These calculated values have been blurred a little, so none is exact.

The table lists the approximate DFT-r2SCAN grain boundary segregation free energy for N in Ru at 400 K as about -0.9 eV.
This section concerns the a-HfSiO₄/crystalline Nb₃W interface, with 7 interfacial O atoms per nm² (remark: a learned potential made the glass), whose unrelaxed work of separation in approximate DFT-r2SCAN is about 1.8 J m⁻².
In this work, the binding energy of the complex (positive means attraction) for N(O)⁻ + W(Hf)⁴⁻ ⇌ (N(O)–W(Hf))⁵⁻ for a pair made of N replacing O and W replacing Hf in monoclinic ordered Hf₀.₅Zr₀.₅O₂ (Pc, an ordered alloy) (remark: some electrons of N_O–W_Hf(-5) may be the host's own; N_O–W_Hf(-5) may not be converged; some electrons of W_Hf(-4) may be the host's own; a level of N_O–W_Hf may be missing) at the approximate DFT-HSE06 level is -0.60 eV.
Within approximate DFT-HSE06, the (-/0) charge transition level above the VBM for Cl on C's site next to Si on C's site in 4H-SiC (P63mc) comes to 2.86 eV.
The table lists the approximate DFT-r2SCAN diffusion activation energy for diffusion of the In(Ir)-V(Ir) complex in iridium (Ir) as 4.2 eV.
Evaluating the interfacial segregation energy relative to bulk In₀.₅Ga₀.₅As for In₀.₅Al₀.₅As on (001) In₀.₅Ga₀.₅As with Sb substitution for As at the interface (1.44×10¹⁴ per cm²) with approximate DFT-r2SCAN gives 0.00 eV.
Entry for a pair made of F replacing O and F replacing O in rhombohedral perovskite lanthanum aluminium oxide: approximate DFT-HSE06 binding energy of the complex (positive means attraction) for neutral defects = -0.24 eV.
Density functional theory with approximate DFT-r2SCAN puts the binding energy of the complex (positive means attraction) for V(O)⁰ + Hᵢ⁻ ⇌ (V(O)–Hᵢ)⁻ for a pair made of an O-site vacancy and H at an interstitial site in monoclinic hafnium(IV) oxide at about 0.79 eV.
Q: What is the approximate r2SCAN+rVV10 with HSE06 band edges valence band discontinuity ΔEv (positive if higher in HfS₃) for 1L-WS₂/1L-HfS₃ (remark: this method failed a lab check: barrier for holes)? A: -0.84 eV.
Within the approximate DFT-HSE06 approximation, the binding energy of the complex (positive means attraction) for neutral defects for a pair made of Mg replacing Al and Mg replacing Al in aluminium nitride (AlN) takes the value 0.60 eV.
We consider a vacancy of O next to a vacancy of Zn in InGaZnO4 (P2/m, an ordered alloy), for which the approximate DFT-HSE06 (+/2+) charge transition level above the VBM is about 0.45 eV.
In this work, the conduction band discontinuity ΔEc (positive if higher in GaSe) for 1L-GaSe/1L-Sb₂Te₂Se at the approximate r2SCAN+rVV10 with HSE06 band edges level is about 1.19 eV.
Here the binding energy of the complex (positive means attraction) for C(O)²⁻ + Si(Hf)²⁻ ⇌ (C(O)–Si(Hf))⁴⁻ for a pair made of C replacing O and Si replacing Hf in ferroelectric orthorhombic hafnium(IV) oxide (remark: some electrons of C_O–Si_Hf(-4) may be the host's own) is given by approximate DFT-r2SCAN as 0.19 eV.
The approximate DFT-r2SCAN segregation energy per defect for a Σ5(310) grain boundary in Co with C in hole 1 is about -0.63 eV.
Applied to Zn in place of Ge or Si at the interface of Si0.75Ge0.25 on Si(001) (1.69×10¹⁴ per cm²) (remark: the alloy is an ordered stand-in), approximate DFT-HSE06 gives the interfacial segregation energy relative to bulk Si₀.₇₅Ge₀.₂₅ as about 0.1 eV.
In approximate DFT-HSE06, the binding energy of the complex (positive means attraction) for C(O)⁶⁺ + Zr(In)⁺ ⇌ (C(O)–Zr(In))⁷⁺ associated with a pair made of C replacing O and Zr replacing In in bixbyite diindium trioxide (Ia3̄) (remark: C_O–Zr_In(+7) may not be converged; C_O(+6) may not be converged) is -2.49 eV.
